Estimates for ideal, clean interfaces

| crystal | functional | remark | work of separation [J/m²] |
|---|---|---|---|
| P63/mmc Co(10-11) on Fm-3m Al(110) | ML-estimated r2SCAN+rVV10 | - | 3.5 |
| antiperovskite K$_3$OI(100) with a fcc gold(100) overlayer | ML-estimated r2SCAN+rVV10 | this method failed a lab check: work of separation | 1.1 |
| Cmcm CaPtO3(010) on P41212 TeO2(100) | ML-estimated r2SCAN+rVV10 | - | 2.3 |
| orthorhombic iridium monosilicide (011) with a fcc rhodium(100) overlayer | ML-estimated r2SCAN+rVV10 | - | 4.2 |
| Pnnm CuSe2(010) on P63/mmc Ru(10-10) | ML-estimated r2SCAN+rVV10 | - | 3 |
| tetragonal lanthanum copper oxyselenide (101) with an orthorhombic calcium chloride (010) overlayer | ML-estimated r2SCAN+rVV10 | - | 0.8 |
| tetragonal HgCdTe$_2$(100) [zincblende (110)] with a hexagonal Ti$_2$GaC(0001) overlayer | ML-estimated r2SCAN+rVV10 | this method failed a lab check: work of separation | 2.7 |
| pyrite-type palladium diantimonide (111) with a hexagonal Ta$_3$AlC$_2$(0001) overlayer | ML-estimated r2SCAN+rVV10 | - | 3.3 |
| orthorhombic Pd$_3$Te$_2$(010) with a tetragonal tantalum arsenide (001) overlayer | ML-estimated r2SCAN+rVV10 | - | 1.5 |
| bcc chromium(100) with a tetragonal MnPd(001) overlayer | ML-estimated r2SCAN+rVV10 | - | 4.4 |
| P63/mmc Ti2AlN(0001) on P42/nmc HfO2(001) | ML-estimated r2SCAN+rVV10 | this method failed a lab check: work of separation | 2.9 |
| R-3m LaCuO2(01-12) on I4/mmm Sm2O2Te(103) | ML-estimated r2SCAN+rVV10 | - | 1.1 |
| tetragonal silver tetrafluoroaurate (112) with a monoclinic tantalum diantimonide (001) overlayer | ML-estimated r2SCAN+rVV10 | this method failed a lab check: work of separation | 4 |
| cubic cadmium fluoride (110) with a L21 Co$_2$FeGa(100) overlayer | ML-estimated r2SCAN+rVV10 | this method failed a lab check: work of separation | 1.8 |
| Immm V3B4(112) on Pnma Pt2Ge3(001) | ML-estimated r2SCAN+rVV10 | - | 2.5 |
| Im-3m W(100) on Pm-3n Nb3Au(100) | ML-estimated r2SCAN+rVV10 | - | 5.7 |
| P63/mmc Ta4AlC3(0001) on I4/mcm Zr2Si(001) | ML-estimated r2SCAN+rVV10 | - | 3.9 |
| orthorhombic strontium hafnate (010) with a D03 triiron aluminide (100) overlayer | ML-estimated r2SCAN+rVV10 | this method failed a lab check: work of separation | 2 |
| fcc palladium(100) with an orthorhombic Pt$_3$Ge$_2$(001) overlayer | ML-estimated r2SCAN+rVV10 | - | 3.3 |
| Pm-3m LaPd3(111) on P63/mmc MoTe2(0001) | ML-estimated r2SCAN+rVV10 | this method failed a lab check: work of separation | 1.3 |
| titanium carbide (001) with a cerium(111) overlayer | ML-estimated r2SCAN+rVV10 | this method has passed no lab check, and failed one on pairs that react | 2.6 |
| P63/mmc ScAl3C3(0001) on R3m GeTe(11-20) | ML-estimated r2SCAN+rVV10 | - | 1.8 |
| anti-Ruddlesden–Popper Ca$_4$Bi$_2$O(001) with a rhombohedral yttrium oxyfluoride (0001) overlayer | ML-estimated r2SCAN+rVV10 | - | 0.4 |
| tetragonal barium titanate (100) with a Td-TaIrTe$_4$(001) overlayer | ML-estimated r2SCAN+rVV10 | this method failed a lab check: work of separation | 0.5 |
| cubic Pd$_{13}$Te$_3$(100) with a CsCl-type TbZn(110) overlayer | ML-estimated r2SCAN+rVV10 | - | 3.4 |
| rock salt-structured tantalum nitride (110) with a tantalum(110) overlayer | ML-estimated r2SCAN+rVV10 | this method has passed no lab check, and failed one on pairs that react | 4.3 |
| C54-structured titanium disilicide (111) with a magnesium(0001) overlayer | ML-estimated r2SCAN+rVV10 | this method has passed no lab check, and failed one on pairs that react | 1.5 |
| TiAl-terminated Ti$_3$AlC(111) with a palladium(001) overlayer | ML-estimated r2SCAN+rVV10 | this method has passed no lab check, and failed one on pairs that react | 5.2 |
| orthorhombic Nb$_3$B$_4$(001) with a monoclinic Ni$_3$Sn$_4$(20$\bar{1}$) overlayer | ML-estimated r2SCAN+rVV10 | - | 3.6 |
| cubic Laves phase HfMo$_2$(111) with a rutile ruthenium dioxide (110) overlayer | ML-estimated r2SCAN+rVV10 | - | 5.1 |
| tetragonal Nb$_4$N$_5$(001) with a cubic iridium(100) overlayer | ML-estimated r2SCAN+rVV10 | - | 3.3 |
| rhombohedral nickel subsulfide (01$\bar{1}$2) with a cubic PtAl(110) overlayer | ML-estimated r2SCAN+rVV10 | - | 2.7 |